cubic zirconium nitride Zr3N4 (space group I-43d), niobium-on-zirconium substitution by ML-hybrid DFT (HSE06) (remark: further charges may be stable) → E(+1/0) - E_VBM 1.58 eV
ZnBi2Se4 (space group Pmn21), Bi on Zn's site by ML-hybrid DFT (HSE06) (remark: further charges may be stable) → E(+1/0) - E_VBM 1.39 eV
monoclinic Sr3Te2As2O15 (space group Cc), fluorine-on-oxygen substitution by ML-r2SCAN with HSE06 band edges (remark: further charges may be stable) → E(+1/0) - E_VBM 2.85 eV
rhombohedral CdAlAsSe (space group R3m), silicon-on-aluminum substitution by ML-r2SCAN+rVV10 with HSE06 band edges (remark: further charges may be stable) → E(+1/0) - E_VBM 1.99 eV
monoclinic MgSiAsP (space group Cc), oxygen-on-phosphorus substitution by ML-r2SCAN with HSE06 band edges (remark: further charges may be stable) → E(+1/0) - E_VBM 1.01 eV
monoclinic gallium aluminum phosphide GaAl2P3 (space group Cc), nickel-on-gallium substitution by ML-r2SCAN with HSE06 band edges (remark: further charges may be stable) → E(+1/0) - E_VBM 0.26 eV
CaZn2Cu6Ge3S12 (space group I-42m), Ge on Zn's site by ML-hybrid DFT (HSE06) (remark: further charges may be stable) → E(+1/0) - E_VBM 0.55 eV
Cu10Te4S13 (space group Cm), Nb on Te's site by ML-r2SCAN with HSE06 band edges (remark: further charges may be stable) → E(+1/0) - E_VBM 1.04 eV
monoclinic gallium niobium oxide GaNbO4 (space group C2/m), chlorine-on-oxygen substitution by ML-hybrid DFT (HSE06) (remark: further charges may be stable) → E(+1/0) - E_VBM 4.04 eV
tetragonal Ba11Tl3Sb3F16 (space group I4/mcm), tellurium-on-antimony substitution by ML-hybrid DFT (HSE06) (remark: further charges may be stable) → E(+1/0) - E_VBM 1.10 eV
orthorhombic rubidium zinc hydride Rb2ZnH4 (space group Pnma), interstitial copper by ML-r2SCAN with HSE06 band edges (remark: further charges may be stable) → E(+1/0) - E_VBM 3.67 eV
orthorhombic GeS2 (space group Fdd2), fluorine-on-sulfur substitution by ML-DD-RSH-CAM (remark: further charges may be stable) → E(+1/0) - E_VBM 2.34 eV